Machine-learning estimates, not calculations

ML-predicted r²SCAN+rVV10 run on tetragonal YSi2(001)/SrZn2P2(10-11) interface (remark: this method failed a lab check: work of separation) finished: W_sep = 0.88 J m⁻²
ML-predicted r²SCAN+rVV10 run on P63/mmc MnBi(10-10) on Cmc21 Mg2PN3(100) (remark: this method failed a lab check: work of separation) finished: W_sep = 0.45 J m⁻²
ML-predicted r²SCAN+rVV10 run on Cmcm HfSi2(010) on Fm-3m PbS(100) (remark: this method failed a lab check: work of separation) finished: W_sep = 1.73 J m⁻²
ML-predicted r²SCAN+rVV10 run on CoSi2(110)/NaHF2(11-20) interface (remark: this method failed a lab check: work of separation) finished: W_sep = 0.68 J m⁻²
ML-predicted r²SCAN+rVV10 run on TiRe(111)/Ni2In3(01-11) interface finished: W_sep = 3.36 J m⁻²
ML-predicted r²SCAN+rVV10 run on Ti2GaN(0001)/MgSc2S4(100) interface (remark: this method failed a lab check: work of separation) finished: W_sep = 2.3 J m⁻²
ML-predicted r²SCAN+rVV10 run on Nb2AlC(0001)/YbHg(100) interface finished: W_sep = 3.08 J m⁻²
ML-predicted r²SCAN+rVV10 run on Cd(0001) coating on scheelite-type PbWO4(101) (remark: this method failed a lab check: a work of adhesion's change between two substrates) finished: W_sep = 0.43 J m⁻²
ML-predicted r²SCAN+rVV10 run on NiAl(110)/TaRu(111) interface finished: W_sep = 4.19 J m⁻²
ML-predicted r²SCAN+rVV10 run on I4/mmm Pt2Si(101) on P63/mmc Nb2AlC(0001) finished: W_sep = 4.26 J m⁻²
ML-predicted r²SCAN+rVV10 run on Sm2O2Se(01-11)/As2Te3(001) interface finished: W_sep = 0.37 J m⁻²
ML-predicted r²SCAN+rVV10 run on Pm-3m Ca3PN(100) on P4/nmm BiOI(001) finished: W_sep = 0.45 J m⁻²
ML-predicted r²SCAN+rVV10 run on Fm-3m Al(111) on I41md NbP(001) finished: W_sep = 3.75 J m⁻²
ML-predicted r²SCAN+rVV10 run on ScRh3(110)/LaMg(111) interface finished: W_sep = 3.82 J m⁻²
ML-predicted r²SCAN+rVV10 run on LiTl(110)/monoclinic HfZrO4(001) [ferroelectric hafnia (100)] interface (remark: this method failed a lab check: work of separation) finished: W_sep = 1.04 J m⁻²
ML-predicted r²SCAN+rVV10 run on NiSi(011)/Ba3P14(010) interface (remark: this method failed a lab check: work of separation) finished: W_sep = 1.04 J m⁻²
ML-predicted r²SCAN+rVV10 run on F-43m BAs(111)A on R-3m MgAl2Se4(0001) finished: W_sep = 0.27 J m⁻²
ML-predicted r²SCAN+rVV10 run on Zr3AlN(001)/YZn(111) interface finished: W_sep = 2.65 J m⁻²
ML-predicted r²SCAN+rVV10 run on rhombohedral InSe(0001)/SnSe(100) [Pnma] interface finished: W_sep = 0.27 J m⁻²
ML-predicted r²SCAN+rVV10 run on CoSi2(110)/MnIr(110) interface finished: W_sep = 4.43 J m⁻²
ML-predicted r²SCAN+rVV10 run on CuInS2(101)/TeO2(110) interface finished: W_sep = 0.72 J m⁻²
ML-predicted r²SCAN+rVV10 run on VRh3(100)/cubic CdS(100) interface (remark: this method failed a lab check: work of separation) finished: W_sep = 2.89 J m⁻²
ML-predicted r²SCAN+rVV10 run on CoSn2(100)/W2B(211) interface finished: W_sep = 2.66 J m⁻²
ML-predicted r²SCAN+rVV10 run on P213 ZrOS(110) on Fm-3m RbCl(110) finished: W_sep = 0.51 J m⁻²
ML-predicted r²SCAN+rVV10 run on Fm-3m TaC(100) on I4/mmm Na4OI2(001) (remark: this method failed a lab check: work of separation) finished: W_sep = 0.41 J m⁻²
ML-predicted r²SCAN+rVV10 run on Fm-3m Al(100) on R-3m Ge4As2Te7(0001) (remark: this method failed a lab check: work of separation) finished: W_sep = 0.65 J m⁻²
ML-predicted r²SCAN+rVV10 run on YSb(100)/As2S3(010) interface (remark: this method failed a lab check: work of separation) finished: W_sep = 0.52 J m⁻²
ML-predicted r²SCAN+rVV10 run on P6/mmm NbB2(0001) on I4/mcm CuAl2(101) finished: W_sep = 4.15 J m⁻²
ML-predicted r²SCAN+rVV10 run on La(111) coating on rock salt-type LiCl(001) (remark: this method failed a lab check: a work of adhesion's change between two substrates) finished: W_sep = 0.41 J m⁻²
ML-predicted r²SCAN+rVV10 run on Nb3B4(001)/MgSe2(110) interface (remark: this method failed a lab check: work of separation) finished: W_sep = 3 J m⁻²
ML-predicted r²SCAN+rVV10 run on Ni3Ge(111)/InGaSb2(100) [zincblende (110)] interface (remark: this method failed a lab check: work of separation) finished: W_sep = 1.9 J m⁻²
ML-predicted r²SCAN+rVV10 run on CuRhO2(10-11)/SiSe2(010) interface finished: W_sep = 0.43 J m⁻²